Neural-network predictions for possibly hypothetical materials.

Within ML-r2SCAN+rVV10, K2Pd3PtSe6 (P21) is found to have a mean sound speed of 1.66 km/s. Within ML-r2SCAN, Co5Au2Al6 (P4/mmm, tetragonal) is found to have a mean sound speed of 3.47 km/s.